Every entry in this file is a machine-learned estimate of what the listed functional would return, not a calculated or measured result. Some random noise has been added.

Property: relaxed interfacial work of separation; system: an overlayer of Be(0001) on MoB2(10-14) (rhombohedral MoB2 structure) with 1.1e15 atoms/cm² of Cl at the buried interface (remark: not checked against measurements); ML-predicted r2SCAN value: 0.8 J/m2.
ML-predicted r2SCAN+rVV10 relaxed separation work (lower of the values for leaving the impurity on the film or on the substrate) for a film of CoAl(110) on ZrO2(-111) (baddeleyite structure) with F at 0.75 monolayer coverage at the interface (remark: this method failed a lab check: a work of adhesion's change between two substrates): 0.8 J/m².
Based on ML-predicted r2SCAN+rVV10, the work of separation (relaxed, with the impurity staying on whichever surface gives the lower energy) for W-ended tungsten carbide-type WC(0001) coated with La(111), with 9.1 atoms/nm² of B at the boundary (remark: this method has passed no lab check, and failed one on pairs that react) is estimated at about 3.7 J/m2.
The ML-predicted r2SCAN+rVV10 value of the interfacial work of separation for the Bi(0001)/Al-ended 211 MAX-type V2AlC(0001) interface after the addition of an amount of Cl equivalent to 1.43 ML (remark: this method has passed no lab check, and failed one on pairs that react) is about 0.5 J/m2.
In the ML-predicted r2SCAN+rVV10 description of Cu(111) bonded to Ga2O3(010) (β-gallia structure) with an amount of O equivalent to 0.72 ML in between (remark: this method failed a lab check: a work of adhesion's change between two substrates), the work of separation (relaxed separated slabs minus the joined interface, per unit area, with the impurity on its preferred side) is 1.1 J/m2.
Note that the ML-predicted r2SCAN film-substrate work of separation (including relaxation, with the impurity remaining on the surface where it is more stable) for an interface holding 5.0 H atoms per square nanometre between NiAl(110) and rock salt-type TiC(110) (remark: not checked against measurements) is 2.3 J/m2.
The ML-predicted r2SCAN impurity-modified work of separation for Al-ended 312 MAX-type Ti3AlC2(0001) coated with Ir(111), with 1.1e15 atoms/cm² of N at the boundary (remark: not checked against measurements) is 3.96 J/m².
